Formula; Method; Wad (unrelaxed) [J/m²]
1L-SnS2 in contact with Pt3Sn(111); ML-r2SCAN+rVV10; 1.25
1L-h-BN in contact with ZrSiSe; ML-r2SCAN+rVV10; 0.27
1L-BiOCl in contact with Y(0001); ML-r2SCAN+rVV10; 4.95
1L-MoSi2N4 in contact with Pt3Sn(111); ML-r2SCAN+rVV10; 0.47
monolayer Sb2Te3 on Sb(0001); ML-r2SCAN+rVV10; 0.32
monolayer α-In2Se3 (tetrahedral In down) on NiTe2; ML-r2SCAN+rVV10; 0.27
1L-PdS2 in contact with Tl(10-10); ML-r2SCAN+rVV10; 0.47
1L-TiS3 in contact with TaS2; ML-r2SCAN+rVV10; 0.30